Estimates for ideal, clean interfaces

F-43m ZrCoBi(100) on Pm-3m SrTiO3(100) by estimated r2SCAN+rVV10 → work of separation per unit area 1.88 J/m^2
In₂Ge₂O₇ (110) [C2/m] deposited on BaO (100) [Fm3̄m] by estimated r2SCAN+rVV10 → work of separation per unit area 0.95 J/m^2
TiAl (001) [P4/mmm] deposited on ZnS (111)B [F4̄3m] by estimated r2SCAN+rVV10 (remark: this method failed a lab check: work of separation) → work of separation per unit area 3.23 J/m^2
Mn₅Ge₃ (101̄0) [P6₃/mcm] deposited on TaAs (001) [I4₁md] by estimated r2SCAN+rVV10 → work of separation per unit area 3.75 J/m^2
Be (0001) on a WC-ended W₂C (110) (ζ-Fe2N structure) substrate by estimated r2SCAN+rVV10 (remark: this method has passed no lab check, and failed one on pairs that react) → interface separation energy 3.75 J/m^2
PdGe (011) [Pnma] deposited on PdSe (100) [P4₂/mbc] by estimated r2SCAN+rVV10 (remark: this method failed a lab check: work of separation) → work of separation per unit area 1.7 J/m^2
ScB₂ (112̄0) [P6/mmm] deposited on TbHg (110) [Pm3̄m] by estimated r2SCAN+rVV10 → work of separation per unit area 3.07 J/m^2
AgCuS (010) [Cmcm] deposited on BaH₂ (100) [Pnma] by estimated r2SCAN+rVV10 → work of separation per unit area 0.93 J/m^2
Au (110) [Fm3̄m] deposited on LiTl (110) [Pm3̄m] by estimated r2SCAN+rVV10 → work of separation per unit area 2.07 J/m^2
SnSe₂ (0001) [P3̄m1] deposited on RbErS₂ (0001) [R3̄m] by estimated r2SCAN+rVV10 → work of separation per unit area 0.38 J/m^2
TaAs (001) [I4₁md] deposited on Cu (111) [Fm3̄m] by estimated r2SCAN+rVV10 → work of separation per unit area 4.08 J/m^2
YGe (010) [Cmcm] deposited on LaPd₃ (111) [Pm3̄m] by estimated r2SCAN+rVV10 → work of separation per unit area 2.16 J/m^2